Estimated by a model fitted to DFT

* rock salt-type TaC(110) with a Fe(110) overlayer: ML-r2SCAN+rVV10 (remark: this method has passed no lab check, and failed one on pairs that react) work of separation 4.74 J/m²
* rock salt-type HfN(110) with a La(111) overlayer: ML-r2SCAN+rVV10 (remark: this method has passed no lab check, and failed one on pairs that react) work of separation 3.14 J/m²
* AuCu3-type TmIn$_{3}$(110) on top of tetragonal V$_{5}$Si$_{3}$(110): ML-r2SCAN+rVV10 work of separation 2.76 J/m²
* rhombohedral MoB2-type MoB$_{2}$(01−12) with a Cd(0001) overlayer: ML-r2SCAN+rVV10 (remark: this method has passed no lab check, and failed one on pairs that react) work of separation 2.13 J/m²
* hexagonal Pt$_{2}$Ge(11-21) on top of hexagonal Zr$_{3}$Al$_{3}$C$_{5}$(0001): ML-r2SCAN+rVV10 work of separation 3.35 J/m²
* hexagonal BaAg$_{5}$(11-21) on top of cubic Nb$_{3}$Sn(110): ML-r2SCAN+rVV10 work of separation 2.34 J/m²
* P63/mcm Hf5Ge3(10-10) on Pm-3m AuZn(110): ML-r2SCAN+rVV10 work of separation 3.63 J/m²
* Pna21 CdP2(100) on P212121 GeF2(100): ML-r2SCAN+rVV10 work of separation 0.45 J/m²
* orthorhombic Co$_{2}$Si(101) on top of hexagonal WS$_{2}$(0001): ML-r2SCAN+rVV10 (remark: this method failed a lab check: work of separation) work of separation 1.42 J/m²
* tetragonal Hf$_{3}$Si$_{2}$(110) on top of hexagonal MgB$_{2}$(10-11): ML-r2SCAN+rVV10 work of separation 3.95 J/m²
* hexagonal PrBr$_{3}$(11-20) on top of hexagonal BeO(11-20): ML-r2SCAN+rVV10 work of separation 0.19 J/m²
* CuAl2-type Mo$_{2}$B(101) with an Al(001) overlayer: ML-r2SCAN+rVV10 (remark: this method has passed no lab check, and failed one on pairs that react) work of separation 4.1 J/m²
* β′-NbRu(111) on top of hexagonal Zn(0001): ML-r2SCAN+rVV10 work of separation 3.49 J/m²
* R3m Sb2TeSe2(0001) on Cmc21 Zn2PN3(100): ML-r2SCAN+rVV10 work of separation 0.52 J/m²
* P4/mmm MnPt(001) on Fm-3m Th(100): ML-r2SCAN+rVV10 work of separation 3.5 J/m²
* monoclinic TaAs$_{2}$(20-1) on top of tetragonal CuAl$_{2}$(110): ML-r2SCAN+rVV10 work of separation 1.95 J/m²